| Formula | Method | Remark | Mass density (ρ) [g/cm³] |
|---|---|---|---|
| amorphous Te-Ga-Ge-Se (16 at.% Ga, 10 at.% Ge and 9 at.% Se, balance Te) | ML-r²SCAN+rVV10 | a learned potential made the glass | 5.3 |
| amorphous BHfON (36.6 at.% B, 3.6 at.% Hf, 55 at.% O and 4.8 at.% N) | ML-r²SCAN+rVV10 | a learned potential made the glass | 2.7 |
| amorphous aluminum silicon barium oxide (Al₀.₈₄Si₀.₁Ba₀.₀₆O₁.₅₂) | ML-r²SCAN+rVV10 | a learned potential made the glass | 3.3 |
| amorphous Zr-Ni-P-Ti (19 at.% Ni, 6 at.% P and 5 at.% Ti, balance Zr) | ML-DFT-r2SCAN | a learned potential made the glass | 6.7 |
| amorphous Ge9Sc85Se6 | ML-r²SCAN+rVV10 | a learned potential made the glass | 3.5 |
| amorphous Te-Sb-Ga (24 at.% Sb and 17 at.% Ga, balance Te) | ML-r²SCAN+rVV10 | a learned potential made the glass | 5.6 |
| amorphous Si-Zr-Te (20 at.% Zr and 17 at.% Te, balance Si) | ML-r²SCAN+rVV10 | a learned potential made the glass | 4.4 |
| amorphous zirconium tantalum lanthanum oxide (Zr₀.₅₇Ta₀.₂₂La₀.₂₁O₂.₀₀₅) | ML-r²SCAN+rVV10 | a learned potential made the glass | 6.3 |
| amorphous Ge-Se-Sb (38 at.% Se and 23 at.% Sb, balance Ge) | ML-r²SCAN+rVV10 | a learned potential made the glass | 5.2 |
| amorphous barium tin tungsten oxide (Ba₀.₄₉Sn₀.₃W₀.₂₁O₁.₇₂) | ML-r²SCAN+rVV10 | a learned potential made the glass | 5.9 |
| amorphous Co-Ba (8 at.% Ba, balance Co) | ML-DFT-r2SCAN | a learned potential made the glass | 7.9 |
| amorphous Pb-Ga-Te (31 at.% Ga and 31 at.% Te, balance Pb) | ML-r²SCAN+rVV10 | a learned potential made the glass | 6.9 |
| amorphous Fe37B25Co29Ni9 | ML-DFT-r2SCAN | a learned potential made the glass | 7.7 |
| amorphous ZrAlLaSrON (17.9 at.% Zr, 11.4 at.% Al, 8.1 at.% La, 3.3 at.% Sr, 40.9 at.% O and 18.4 at.% N) | ML-r²SCAN+rVV10 | a learned potential made the glass | 5.0 |
| amorphous tungsten bismuth oxide (W₀.₆₁Bi₀.₃₉O₂.₄₁₅) | ML-r²SCAN+rVV10 | a learned potential made the glass | 6.8 |
| amorphous tantalum silicon titanium oxide (Ta₀.₄₄Si₀.₂₈Ti₀.₂₈O₂.₂₂) | ML-r²SCAN+rVV10 | a learned potential made the glass | 5.2 |